Neural-network predictions for possibly hypothetical materials (not simulated directly)

1. Nb(110) on a WO3(−101) substrate: ML-r2SCAN+rVV10 with HSE06 band edges electron barrier -0.11 eV